Surrogate-model predictions

When W2B(211) with a TbAs(100) overlayer is calculated with estimated r2SCAN+rVV10, the ideal work of separation (W_sep) is 2.6 J/m^2.